A fitted model's guesses for real and hypothetical materials:

Task: estimate the ML-r2SCAN result for a neutral Y vacancy in rhombohedral AlAg2CuY4 [R-3m] (Y-rich conditions).
Answer: defect formation energy 1.99 eV

Task: estimate the ML-r2SCAN+U result for a neutral O vacancy in Bi4W2SO15 [P1] (O-rich).
Answer: defect formation energy 2.51 eV

Task: estimate the ML-HSE06 with spin–orbit coupling result for the silicon/Ge1−xSnx (x = 0.03125) interface (substrate: GaAs0.3125Sb0.6875(001)) (remark: this method failed a lab check).
Answer: hole barrier from the first layer into the second -0.48 eV

Q: What does ML-HSE06 give for the (10-10) face of hexagonal DyCoC6P6 [P63/mmc] (from the bulk band edges) (remark: 4f levels left out)?
A: The ionization energy is 6.48 eV.

Q: What does ML-r2SCAN give for the (110) face of orthorhombic Zr2N3 [Pmmn]?
A: The work function is 4.02 eV.

Q: What does ML-HSE06 give for Ca(BF4)F [C2/c]?
A: The electronic permittivity is 1.86.

Q: What does ML-r2SCAN with hybrid band edges give for amorphous Hf0.8Al0.2O1.38B0.35 on 3C-SiC (remark: a learned potential made the glass; this method failed a lab check)?
A: The electron barrier is 2.43 eV.

Q: What does ML-r2SCAN give for the (0001) face of trigonal TiCa3SrN4 [P3m1] (from the bulk band edges)?
A: The ionization energy is 2.23 eV.

Q: What does ML-HSE06 with spin–orbit coupling give for In0.1875Ga0.8125P/ZnS0.1875Se0.8125 on GaAs(001) (remark: this method failed a lab check)?
A: The electron barrier from the first layer into the second is -0.10 eV.

Q: What does ML-r2SCAN+rVV10 with HSE06 band edges give for Br replacing S in orthorhombic Mg2Ge2AsS5 [Pnna] (remark: further charges may be stable)?
A: The transition level above valence band (+1/0) is 1.36 eV.

Q: What does ML-r2SCAN give for CuS on 4H-SiC(000-1)?
A: The interface energy is 1.18 J/m².

Q: What does ML-r2SCAN give for monoclinic ScZnCuTe3 [C2/m]?
A: The mean electron mass is 0.58 m_e.

Q: What does ML-r2SCAN give for Hf2ZrNi4Bi4 [I-42m]?
A: The hole mass is 0.61 m_e.

Task: estimate the ML-GW (G₀W₀@r2SCAN) result for Ag5Hg2In5(SeO4)12 [P2/m].
Answer: predicted band gap 3.27 eV

Task: estimate the ML-HSE06 result for the O self-interstitial in hexagonal CH3NdO7S [P63/mmc] (remark: further charges may be stable; 4f levels left out).
Answer: transition level above valence band (+1/0) 1.19 eV

Q: What does ML-HSE06 give for antisite Ag on the Nb sublattice in orthorhombic NbAg3O2S2 [Cmm2] (remark: further charges may be stable)?
A: The transition level above valence band (0/-1) is 0.63 eV.

Task: estimate the ML-r2SCAN+rVV10 result for triclinic C7H9N3O2 [P-1].
Answer: hole mass 7.1 m_e

Q: What does ML-r2SCAN with HSE06 band edges give for Li on Cd's site in SrCd2As2 [Pnma] (remark: further charges may be stable)?
A: The transition level above valence band (0/-1) is 0.01 eV.

Task: estimate the ML-r2SCAN+rVV10 result for amorphous Co46Zr29Si25 oxide (remark: a learned potential made the glass).
Answer: density 4.52 g/cm³

Q: What does ML-r2SCAN with HSE06 band edges give for the NbMnGe/aluminum antimonide (110) interface (remark: this method failed a lab check)?
A: The electron barrier is 0.88 eV.

Task: estimate the ML-HSE06 with spin-orbit coupling where it matters, over all directions result for Rb3Sr6FeSb3O4 [P21212].
Answer: mean electron mass 0.86 m_e

Q: What does ML-HSE06 with spin–orbit coupling give for In0.8125Ga0.1875As/In0.4375Ga0.5625As on InSb(001) (remark: this method failed a lab check)?
A: The hole barrier from the first layer into the second is -0.12 eV.

Task: estimate the ML-r2SCAN+rVV10 result for Pt2CrSe2 [P2/c].
Answer: predicted band gap 0.00 eV

Task: estimate the ML-r2SCAN with HSE06 band edges result for antisite Se on the Te sublattice in orthorhombic Ag8TeSe6 [Pna21] (remark: further charges may be stable).
Answer: transition level above valence band (+1/0) 0.19 eV

Q: What does ML-r2SCAN give for Co and V on each other's sites in monoclinic Co3VZr5B2C2 [C2] (charge: 0)?
A: The energy to exchange two nearby atoms is 1.44 eV.

Q: What does ML-r2SCAN+rVV10 give for the (-111) face of triclinic C7H7ClO4 [P-1]?
A: The surface energy is 0.16 J/m2.

Task: estimate the ML-HSE06 with spin–orbit coupling result for Cd0.875Mg0.125S0.5Se0.5/Al0.0625Ga0.9375Sb on ZnTe(001) (remark: this method failed a lab check).
Answer: hole barrier from the first layer into the second -1.72 eV

Q: What does ML-r2SCAN give for the (010) face of monoclinic MnPdSm2O6 [P21/c]?
A: The adsorption energy of S by r2SCAN is -0.52 eV.

Q: What does ML-r2SCAN+rVV10 give for F-43m Li2AgSb (110) with a R-3c rhodium trifluoride (0001) overlayer (remark: this method failed a lab check)?
A: The work of separation is 3.04 J/m².

Task: estimate the ML-r2SCAN+rVV10 with HSE06 band edges result for the Mg self-interstitial in trigonal Mg2SrAs2 [P-3m1] (remark: further charges may be stable).
Answer: transition level above valence band (+1/0) 1.86 eV

Task: estimate the ML-r2SCAN+rVV10 with HSE06 band edges result for the zinc gallate (001)/cadmium (0001) interface.
Answer: electron barrier 0.75 eV

Q: What does ML-r2SCAN give for the (041) surface of Ba2ZnMoO6 [C2]?
A: The surface energy is 0.88 J/m2.